# Predictions of a model fitted to DFT for possibly hypothetical materials (not simulated directly)

Q: What does ML-r²SCAN+rVV10 shifted to the HSE06 gap give for NaSrAuS2 [P2/c]?
A: The direct absorption coefficient at 589 nm is 0 per μm.

Task: estimate the ML-r²SCAN shifted to the HSE06 gap result for YGeTaO6 [P2_1/c].
Answer: direct absorption coefficient at 589 nm 0 per μm

Task: estimate the ML-r²SCAN+rVV10 shifted to the HSE06 gap result for C38H32Ga2 [C2].
Answer: direct absorption coefficient at 589 nm 0 per μm

Q: What does ML-r²SCAN shifted to the HSE06 gap give for TiNb(PO4)3 [R3c]?
A: The direct absorption coefficient at 589 nm is 0 per μm.

Q: What does ML-r²SCAN+U shifted to the HSE06 gap give for La2CaMnO6 [R-3]?
A: The direct absorption coefficient at 589 nm is 0 per μm.

Q: What does ML-r²SCAN+U shifted to the HSE06 gap give for Li3NiFeMnO6 [C2]?
A: The direct absorption coefficient at 589 nm is 0 per μm.

Q: What does ML-r²SCAN shifted to the HSE06 gap give for NaTaN2 [I-42d]?
A: The direct absorption coefficient at 589 nm is 0 per μm.

Task: estimate the ML-r²SCAN+rVV10 shifted to the HSE06 gap result for FrCsNaTlBr6 [Amm2].
Answer: direct absorption coefficient at 589 nm 0 per μm